ML estimates for possibly hypothetical materials (not simulated directly)

With ML-r²SCAN+rVV10, we obtain for amorphous silicon boron germanium oxide (B/(Si+B+Ge) = 0.26, Ge/(Si+B+Ge) = 0.18) (remark: a learned potential made the glass) a formation energy of -2.63 eV/atom.
Calculations on amorphous SiAlBON (20.2 at.% Si, 15.2 at.% Al, 3.5 at.% B, 46.4 at.% O and 14.7 at.% N) with ML-r²SCAN+rVV10 (remark: a learned potential made the glass) yield a formation energy of -2.49 eV/atom.
Calculations on amorphous Si:H (28 at.% H, mass density 1.960 g cm⁻³) with ML-r²SCAN+rVV10 (remark: a learned potential made the glass) yield a formation energy of 0.21 eV/atom.
With ML-r²SCAN+rVV10, we obtain for amorphous Te-Ge-Ag-Sb (20 at.% Ge, 17 at.% Ag and 7 at.% Sb, balance Te) (remark: a learned potential made the glass) a formation energy of 0.03 eV/atom.
With ML-r²SCAN+rVV10, we obtain for amorphous Zr49Ti39Mg12 oxide (remark: a learned potential made the glass) a formation energy of -3.46 eV/atom.
Calculations on amorphous Fe-Co-Zr-Nb (39 at.% Co, 8 at.% Zr and 7 at.% Nb, balance Fe) with ML-r2SCAN (remark: a learned potential made the glass) yield a formation energy of 0.05 eV/atom.
Calculations on amorphous As-Te-Ge (17 at.% Te and 4 at.% Ge, balance As) with ML-r²SCAN+rVV10 (remark: a learned potential made the glass) yield a formation energy of 0.12 eV/atom.
Calculations on amorphous aluminum zirconium silicon oxide (Zr/(Al+Zr+Si) = 0.36, Si/(Al+Zr+Si) = 0.04) with ML-r²SCAN+rVV10 (remark: a learned potential made the glass) yield a formation energy of -3.38 eV/atom.
With ML-r²SCAN+rVV10, we obtain for amorphous Se-Si-Te (14 at.% Si and 8 at.% Te, balance Se) (remark: a learned potential made the glass) a formation energy of -0.11 eV/atom.
Calculations on amorphous lanthanum scandium tantalum oxide (La0.88Sc0.07Ta0.05O1.55) with ML-r²SCAN+rVV10 (remark: a learned potential made the glass) yield a formation energy of -3.67 eV/atom.
Calculations on amorphous boron aluminum zirconium titanium oxide (Al/(B+Al+Zr+Ti) = 0.32, Zr/(B+Al+Zr+Ti) = 0.12, Ti/(B+Al+Zr+Ti) = 0.02) with ML-r²SCAN+rVV10 (remark: a learned potential made the glass) yield a formation energy of -2.89 eV/atom.
With ML-r²SCAN+rVV10, we obtain for amorphous GeSiON (21.1 at.% Ge, 16.5 at.% Si, 36.8 at.% O and 25.6 at.% N) (remark: a learned potential made the glass) a formation energy of -1.53 eV/atom.
Calculations on amorphous Mo47Co27B16W10 with ML-r2SCAN (remark: a learned potential made the glass) yield a formation energy of 0.15 eV/atom.
With ML-r²SCAN+rVV10, we obtain for amorphous Zr42Si40Al18 oxynitride with 30% N (remark: a learned potential made the glass) a formation energy of -2.67 eV/atom.
With ML-r²SCAN+rVV10, we obtain for amorphous Cu78Al15P7 oxide (remark: a learned potential made the glass) a formation energy of -1.63 eV/atom.
Calculations on amorphous silicon aluminum zinc oxide (Si0.76Al0.14Zn0.1O1.83) with ML-r²SCAN+rVV10 (remark: a learned potential made the glass) yield a formation energy of -2.88 eV/atom.
With ML-r2SCAN, we obtain for amorphous W-Co-Mg (22 at.% Co and 13 at.% Mg, balance W) (remark: a learned potential made the glass) a formation energy of 0.40 eV/atom.
Calculations on amorphous hafnium aluminum titanium oxide (Al/(Hf+Al+Ti) = 0.19, Ti/(Hf+Al+Ti) = 0.07) with ML-r²SCAN+rVV10 (remark: a learned potential made the glass) yield a formation energy of -3.61 eV/atom.
Calculations on amorphous Zn43In37Sn20 oxide with ML-r²SCAN+rVV10 (remark: a learned potential made the glass) yield a formation energy of -1.69 eV/atom.
Calculations on amorphous La38Sn33In17Na12 oxide with ML-r²SCAN+rVV10 (remark: a learned potential made the glass) yield a formation energy of -2.55 eV/atom.
With ML-r²SCAN+rVV10, we obtain for amorphous Si49Zr31B20 oxynitride with 27% N (remark: a learned potential made the glass) a formation energy of -2.52 eV/atom.
Calculations on amorphous La83H17 at 2.229 g/cm³ with ML-r²SCAN+rVV10 (remark: a learned potential made the glass) yield a formation energy of -0.09 eV/atom.
With ML-r²SCAN+rVV10, we obtain for amorphous hafnium barium zirconium oxide (Ba/(Hf+Ba+Zr) = 0.33, Zr/(Hf+Ba+Zr) = 0.07) (remark: a learned potential made the glass) a formation energy of -3.60 eV/atom.
With ML-r²SCAN+rVV10, we obtain for amorphous tantalum silicon bismuth oxide (Si/(Ta+Si+Bi) = 0.31, Bi/(Ta+Si+Bi) = 0.14) (remark: a learned potential made the glass) a formation energy of -2.83 eV/atom.
With ML-r²SCAN+rVV10, we obtain for amorphous germanium calcium barium oxide (Ca/(Ge+Ca+Ba) = 0.21, Ba/(Ge+Ca+Ba) = 0.16) (remark: a learned potential made the glass) a formation energy of -2.27 eV/atom.
With ML-r²SCAN+rVV10, we obtain for amorphous Ge-Se-Sb (36 at.% Se and 27 at.% Sb, balance Ge) (remark: a learned potential made the glass) a formation energy of -0.03 eV/atom.
With ML-r²SCAN+rVV10, we obtain for amorphous Si50Ti28Bi22 oxide (remark: a learned potential made the glass) a formation energy of -2.75 eV/atom.
Calculations on amorphous tantalum lead germanium oxide (Pb/(Ta+Pb+Ge) = 0.39, Ge/(Ta+Pb+Ge) = 0.11) with ML-r²SCAN+rVV10 (remark: a learned potential made the glass) yield a formation energy of -2.45 eV/atom.
With ML-r²SCAN+rVV10, we obtain for amorphous niobium strontium oxide (Nb0.95Sr0.05O2.425) (remark: a learned potential made the glass) a formation energy of -2.87 eV/atom.
With ML-r2SCAN, we obtain for amorphous Co-Al-B (40 at.% Al and 15 at.% B, balance Co) (remark: a learned potential made the glass) a formation energy of -0.17 eV/atom.
With ML-r²SCAN+rVV10, we obtain for amorphous Te-Sb-Si (30 at.% Sb and 17 at.% Si, balance Te) (remark: a learned potential made the glass) a formation energy of 0.04 eV/atom.
Calculations on amorphous Te-Ga-Ge (41 at.% Ga and 4 at.% Ge, balance Te) with ML-r²SCAN+rVV10 (remark: a learned potential made the glass) yield a formation energy of -0.26 eV/atom.